Mg(SH)Cl in F222 by ML-r2SCAN and r2SCAN+rVV10 → electronic contribution to the dielectric constant 2.97
PbAs₂F₆ in C2/c by ML-r2SCAN+U and HSE06 → electronic contribution to the dielectric constant 2.76
half-Heusler TbNiBi by ML-r2SCAN → electronic contribution to the dielectric constant 19.6
Ag2SiSeO6 in I-42m by ML-r2SCAN → ε∞ (r2SCAN) 3.41
Mg₆AuN₅ in P3̄m1 by ML-r2SCAN → ε∞ (r2SCAN) 6.81
K₂TiMnVCl₄F₆ in P4/mmm by ML-r2SCAN+U and HSE06 → electronic contribution to the dielectric constant 2.58
Sr₈Ce₄Zr₂SnGeP₁₆ in P1̄ by ML-HSE06 → electronic contribution to the dielectric constant 11.6
Na3AuO3 in P42/mnm by ML-HSE06 → electronic contribution to the dielectric constant 3.28
Cs₂RbCrO₄ in C2 by ML-HSE06 → electronic contribution to the dielectric constant 2.87
Ca₂Mn(NbO₄)₂ in P1 by ML-HSE06 → electronic contribution to the dielectric constant 4.03
Na₃Sc₂Nb₆CuO₁₄ in P1̄ by ML-PBEsol → electronic contribution to the dielectric constant 8.5
LiBrO₃ in Imm2 by ML-r2SCAN → ε∞ (r2SCAN) 2.90
Mg₂(SeO₃)F₂ in Pnma by ML-r2SCAN+U and HSE06 → electronic contribution to the dielectric constant 2.63
Mg4HgS5 in C2/m by ML-r2SCAN and r2SCAN+rVV10 → electronic contribution to the dielectric constant 5.86
SrZr₂O₅ in P1 by ML-HSE06 → electronic contribution to the dielectric constant 3.90
K₄TiS₄ in Pbcn by ML-r2SCAN → electronic contribution to the dielectric constant 3.43
C₁₉H₁₃ClO in Pc by ML-r2SCAN → ε∞ (r2SCAN) 3.26
Cs₆SCl₄ in P4/mnc by ML-HSE06 → electronic contribution to the dielectric constant 2.65
Ag₅SbTe₄ in P1̄ by ML-HSE06 → electronic contribution to the dielectric constant 14.8
Ba₃MgSi₂O₈ in P1̄ by ML-r2SCAN → ε∞ (r2SCAN) 3.18
DyTm₃O₆ in P2₁2₁2₁ by ML-r2SCAN → electronic contribution to the dielectric constant 3.91
cadmium zirconate in R3̄ by ML-HSE06, on the structure from r2SCANh → ε∞ (HSE06) 4.13
CaCdSnO₄ in Imma by ML-r2SCAN and HSE06 → electronic contribution to the dielectric constant 3.53
Sr₂CaAsCl₃ in P4/mmm by ML-r2SCAN → electronic contribution to the dielectric constant 3.96